| crystal | symmetry | theory | intensity of the strongest IR band [km/mol] |
|---|---|---|---|
| Fe2OS | P4mm | ML-r2SCAN+rVV10 and HSE06 | 818 |
| Ca2GaTaO6 | P21/c | ML-r2SCAN meta-GGA | 1261 |
| Zn(NH2)F | I4mm | ML-r2SCAN meta-GGA | 489 |
| Ca12V4Co3O24 | Cm | ML-PBEsol+U | 3623 |